Machine-learning estimates, not calculations

Formula  Functional  Remark  W_sep [J m-2]
film of orthorhombic silver sulfate (011) on orthorhombic strontium zirconate (001)  surrogate r²SCAN+rVV10  -  1.41
film of hexagonal LiPd(10-10) on cubic yttrium sesquicarbide (100)  surrogate r²SCAN+rVV10  -  2.53
film of cubic gold(100) on tetragonal dihafnium silicide (001)  surrogate r²SCAN+rVV10  -  4.48
film of cubic Ca3SnO(110) on orthorhombic indium(I) iodide (010)  surrogate r²SCAN+rVV10  -  0.77
film of orthorhombic Ru5Si3(010) on orthorhombic potassium cuprate(III) (110)  surrogate r²SCAN+rVV10  this method failed a lab check: work of separation  1.42
film of tungsten(110) [Im-3m] on orthorhombic zirconium monogermanide (001)  surrogate r²SCAN+rVV10  -  3.45
film of orthorhombic nickel monosilicide (111) on hexagonal ruthenium(0001)  surrogate r²SCAN+rVV10  -  4.64
film of trigonal MgAl2C2(0001) on cubic lead sulfide (100)  surrogate r²SCAN+rVV10  -  0.83
I4mm Pb2ZrTiO6(110) [perovskite (100)] on Pm-3m CsAu(110)  surrogate r²SCAN+rVV10  -  0.76
film of orthorhombic gallium(001) on orthorhombic vanadium monoboride (001)  surrogate r²SCAN+rVV10  -  3.33
silver(111) on top of bismuth oxide (010)  surrogate r²SCAN+rVV10  this method failed a lab check: a work of adhesion's change between two substrates  0.6
film of cubic copper(111) on rhombohedral sodium lutetium sulfide (10-14)  surrogate r²SCAN+rVV10  this method failed a lab check: work of separation  1
film of cubic NdHg(111) on cubic HfIr3(111)  surrogate r²SCAN+rVV10  -  3.36
film of trigonal zirconium ditelluride (0001) on cubic YIr2(111)  surrogate r²SCAN+rVV10  -  1.81
film of orthorhombic dicobalt silicide (001) on monoclinic barium bismuthate (10-1)  surrogate r²SCAN+rVV10  this method failed a lab check: work of separation  2.78
film of orthorhombic FeAl3Si2(001) on trigonal silver subfluoride (10-10)  surrogate r²SCAN+rVV10  -  3.05